Output of a DFT surrogate for possibly hypothetical materials (not simulated directly):

When amorphous Ta63Ti28Hf9 oxide is calculated with ML-r2SCAN (remark: a learned potential made the glass), the static relative permittivity is 21.1.
We ran ML-r2SCAN on amorphous Sn56Si23In21 oxide (remark: a learned potential made the glass) and found that its static relative permittivity is 12.2.